Estimated by a model fitted to DFT

Pbcn FeAl3Si2(001) on P63/mmc Ru(10-10)
functional: estimated r²SCAN+rVV10
work of separation: 5 J/m²